Machine-learning estimates for real and hypothetical materials (not simulated directly):

ML-r²SCAN predicts that YAu₃Pr₄O₁₂ (space group Im-3) has an electronic permittivity of 5.32.

ML-r2SCAN+rVV10 gives the zirconium disilicide (001) (C49 structure)/titanium aluminide (101) interface (remark: this method failed a lab check) a work of separation of 3.14 J/m².

ML-r²SCAN gives amorphous SiO2/HfO2 with an oxide layer of 75% Ga and 25% Rb (remark: a learned potential made the glass; this method failed a lab check; the HfO2 is largely crystalline) a threshold shift of -0.564 V.

ML-r²SCAN predicts that KTaN₂ (space group R3m) has a bulk modulus of 126 GPa.

ML-HSE06 + spin-orbit coupling predicts that an InGaAs (93.75% In)/In₀.₂₅Al₀.₃₇₅Ga₀.₃₇₅Sb heterostructure, (110) orientation, at the in-plane lattice constant of In₀.₂₅Al₀.₇₅Sb (remark: this method failed a lab check) has an electron barrier from the first layer into the second of 1.28 eV.

ML-r2SCAN+rVV10 with HSE06 band edges predicts that the praseodymium(0001) (P6₃/mmc)/Ge₂ON₂(110) (Cmc2₁) contact (remark: this method failed a lab check; 4f levels left out) has an electron barrier of 0.79 eV.

ML-r2SCAN with HSE06's shift predicts that amorphous As₃Se₇ (remark: a learned potential made the glass; this method failed a lab check) has an estimated Tauc gap of 1.55 eV.

an ML model of a learned potential gives amorphous Si80Sr10Y6Al4 oxide a density of 2.61 g/cm³.

ML-r2SCAN with hybrid band edges predicts that amorphous Al0.8Ca0.2O1.4 on SiGe (remark: a learned potential made the glass; this method failed a lab check) has an electron barrier of 2.16 eV.

ML-r2SCAN, quasi-harmonic to first order predicts that ScSbO₄ (space group I4₁md) has a mean linear thermal expansion at 300 K by r2SCAN of 3.7 10⁻⁶/K.

ML-r²SCAN predicts that a neutral sulfur vacancy in Nb₂₁S₈ (space group I4/m) (S-rich growth conditions) has a formation energy of 3.54 eV.

ML-r2SCAN+rVV10 with HSE06 band edges gives Fm-3m CoSi2(111) on Fm-3m Li2Se(111) (remark: this method failed a lab check) an electron barrier of 2.74 eV.

an ML model of a learned potential gives amorphous SiAsSbTe (atomic ratio Si:As:Sb:Te = 14:16:24:46) a density of 5.24 g/cm³.

ML-r²SCAN gives a neutral Fe vacancy in FePtAl2 (space group P4/mmm) (Fe-rich) a formation energy of 0.27 eV.

ML-r²SCAN predicts that NaCaBiMoO₆ (space group Pna2₁) has a shear modulus of 19.8 GPa.

ML-r2SCAN+rVV10 gives Pm-3m BaSnO3(100) on R-3m Bi2Te2S(0001) (remark: this method failed a lab check) a work of separation of 0.46 J/m².

an ML model of a dielectric-dependent hybrid + spin-orbit coupling gives a β-Al₀.₅In₀.₂₅Ga₁.₂₅O₃/β-Al₁.₂₅In₀.₅Ga₀.₂₅O₃ heterostructure, (001) orientation, at the in-plane lattice constant of β-Al₁.₂₅Ga₀.₇₅O₃ (remark: this method failed a lab check) an electron barrier from the first layer into the second of 0.20 eV.

ML-r2SCAN+rVV10 predicts that GaInSiTe (space group Cc) has a mean lattice thermal conductivity with one isotope of each element at 300 K by the Boltzmann equation in r2SCAN of 7.9 W/(m K).

ML-r²SCAN predicts that Ti7FeC6N2 (space group Fm-3m) has an estimated band gap of 0.00 eV.

ML-r2SCAN+rVV10 predicts that C14H10ClNO2 (space group P-1) has a mean electron effective mass of 7.1 m_e.

ML-r²SCAN predicts that the (012) surface plane of MgAl(FPO₄)(PO₄)·2H₂O (space group P2₁) has an ionization energy of 7.48 eV.

ML-r2SCAN+rVV10 gives amorphous Si61Al39 oxynitride with 25% N (remark: a learned potential made the glass) a density of 2.76 g/cm³.

ML-r²SCAN predicts that the (100) surface plane of Rb₂CaGeO₄ (space group I-4) has an ionization energy of 4.94 eV.

ML-r²SCAN gives the (101) surface plane of CaSc₂PS₂N₃ (space group Fmm2) a surface energy of 1.03 J/m2.

ML-r2SCAN+rVV10 predicts that C₁₅H₂₃GaSi (space group P-1) has a mean electron effective mass of 4.2 m_e.

ML-DD-RSH-CAM predicts that Eu on S's site in NaEuPS4 (space group P21/m) (remark: further charges may be stable) has a transition level above valence band (0/-1) of 2.71 eV.

an ML model of a dielectric-dependent hybrid + spin-orbit coupling predicts that a Sr₀.₅Pb₀.₅Zr₀.₅Hf₀.₅O₃/barium germanate heterostructure, (001) orientation, at the in-plane lattice constant of PbZrO₃ (remark: this method failed a lab check) has a hole barrier from the first layer into the second of 0.56 eV.

ML-r2SCAN+rVV10 on a learned potential's paths predicts that Sb migration by the interstitial mechanism in VPdSb6 (space group C2/m) (path: the easiest) has a migration barrier of 0.53 eV.

ML-r2SCAN+rVV10 gives TiN(001) on Mo5Si3(101) (W5Si3 structure) (remark: this method failed a lab check) a work of separation of 2.52 J/m².

ML-r²SCAN gives Mn₂ZnSiTeSe₃ (space group Cm) a static dielectric constant of 9.8.

ML-r2SCAN with HSE06 band edges predicts that TiB on Si(110), with segregated Y (remark: this method failed a lab check) has an electron barrier of 0.31 eV.

ML-r2SCAN+U and HSE06 predicts that Ga₂CrF₉ (space group P-3m1) has an electronic permittivity of 2.20.